{"formula": "H-terminated diamond(111)–W5Si3 interface", "xc": "ML-r2SCAN with HSE06 band edges", "remark": "this method failed a lab check", "n-SBH [eV]": 4.9}
{"formula": "4H-SiC(0001)–Mo interface", "xc": "ML-r2SCAN with HSE06 band edges", "remark": "this method failed a lab check", "n-SBH [eV]": 1.1}
{"formula": "Si(111)–MgPd interface", "xc": "ML-r2SCAN with HSE06 band edges", "remark": "this method failed a lab check", "n-SBH [eV]": 0.6}
{"formula": "InAlAs2(110)–CoGa3 interface", "xc": "ML-r2SCAN with HSE06 band edges", "remark": "this method failed a lab check", "n-SBH [eV]": 0.6}
{"formula": "Si(110)–TaV2 interface, with Au segregated at the interface", "xc": "ML-r2SCAN with HSE06 band edges", "remark": "this method failed a lab check", "n-SBH [eV]": 0.5}
{"formula": "RuZn3 on AlAs(110)", "xc": "ML-r2SCAN with HSE06 band edges", "remark": "this method failed a lab check", "n-SBH [eV]": 0.9}
{"formula": "InP(001)–ScPd2Ga interface", "xc": "ML-r2SCAN with HSE06 band edges", "remark": "this method failed a lab check", "n-SBH [eV]": 0.2}
{"formula": "BAs(110)–MoRh3 interface", "xc": "ML-r2SCAN with HSE06 band edges", "remark": "this method failed a lab check", "n-SBH [eV]": 1.5}
{"formula": "InGaP2(001)–Ta3B4 interface", "xc": "ML-r2SCAN with HSE06 band edges", "remark": "this method failed a lab check", "n-SBH [eV]": 0.8}
{"formula": "Si(001)–YPb2 interface", "xc": "ML-r2SCAN with HSE06 band edges", "remark": "this method failed a lab check", "n-SBH [eV]": 0.2}
{"formula": "H-terminated diamond(001)–PtCoO2 interface", "xc": "ML-r2SCAN with HSE06 band edges", "remark": "this method failed a lab check", "n-SBH [eV]": 4.9}
{"formula": "MoIr3 on SiGe(110)", "xc": "ML-r2SCAN with HSE06 band edges", "remark": "this method failed a lab check", "n-SBH [eV]": 0.7}
{"formula": "H-terminated diamond(001)–Ti2Ga interface", "xc": "ML-r2SCAN with HSE06 band edges", "remark": "this method failed a lab check", "n-SBH [eV]": 4.9}
{"formula": "GaN(000-1)–Sc2Pt interface", "xc": "ML-r2SCAN with HSE06 band edges", "remark": "this method failed a lab check", "n-SBH [eV]": 0.5}
{"formula": "Zr3Ir on 3C-SiC(110)", "xc": "ML-r2SCAN with HSE06 band edges", "remark": "this method failed a lab check", "n-SBH [eV]": 0.4}
{"formula": "AlGaAs2(110)–TaAl3 interface", "xc": "ML-r2SCAN with HSE06 band edges", "remark": "this method failed a lab check", "n-SBH [eV]": 0.7}